Estimated by a model fitted to DFT

With ML-estimated r2SCAN+rVV10, we obtain for Fm-3m TiN(100) with a P63/mmc Pt2B(10-10) overlayer a W_sep of 2.13 J/m2.

Calculations on Fm-3m ScSe(100) on Im-3m Ta(110) with ML-estimated r2SCAN+rVV10 yield a W_sep of 2.32 J/m2.

Calculations on a Ni(111)/rock salt-type LiCl(110) stack with ML-estimated r2SCAN+rVV10 (remark: this method failed a lab check: a work of adhesion's change between two substrates) yield a W_sep of 0.66 J/m2.

Calculations on Pa-3 PdAs2(110) with a Fm-3m TbTe(100) overlayer with ML-estimated r2SCAN+rVV10 yield a W_sep of 1.35 J/m2.

With ML-estimated r2SCAN+rVV10, we obtain for Fd-3m YRh2(100) with a Fd-3m HfW2(100) overlayer a W_sep of 5.89 J/m2.

Calculations on a CuZn(110)/MnP-type NiGe(111) stack with ML-estimated r2SCAN+rVV10 (remark: this method has passed no lab check, and failed one on pairs that react) yield a W_sep of 2.3 J/m2.

Calculations on R-3c IrF3(10-14) with a R-3m BaTiF6(10-10) overlayer with ML-estimated r2SCAN+rVV10 yield a W_sep of 1.12 J/m2.

With ML-estimated r2SCAN+rVV10, we obtain for Pnma La2TiO5(001) with a Pnma SrNbO3(100) overlayer (remark: this method failed a lab check: work of separation) a W_sep of 1.89 J/m2.

With ML-estimated r2SCAN+rVV10, we obtain for Pnma Sb2S3(100) with a Pm-3m KTaO3(110) overlayer a W_sep of 0.55 J/m2.

Calculations on Fm-3m NdS(100) with a P4/nmm ZrSiSe(001) overlayer with ML-estimated r2SCAN+rVV10 yield a W_sep of 0.76 J/m2.

With ML-estimated r2SCAN+rVV10, we obtain for P-3m1 SrMg2Sb2(0001) with a P63/mmc Cd(0001) overlayer (remark: this method failed a lab check: work of separation) a W_sep of 0.73 J/m2.

Calculations on a K(110)/MnP-type PtSi(111) stack with ML-estimated r2SCAN+rVV10 (remark: this method has passed no lab check, and failed one on pairs that react) yield a W_sep of 1.35 J/m2.

With ML-estimated r2SCAN+rVV10, we obtain for Fm-3m Pt(100) on Immm Li2PdO2(011) (remark: this method failed a lab check: work of separation) a W_sep of 1.24 J/m2.

Calculations on Fd-3m LiZn(110) with a P63/mmc Ti(0001) overlayer with ML-estimated r2SCAN+rVV10 yield a W_sep of 2.8 J/m2.

With ML-estimated r2SCAN+rVV10, we obtain for Fm-3m CaO(100) with a P21/m Zn3Mo2O9(101) overlayer a W_sep of 0.71 J/m2.

Calculations on Cmc21 MoP2(010) with a Pm-3n V3Sn(100) overlayer with ML-estimated r2SCAN+rVV10 yield a W_sep of 3.04 J/m2.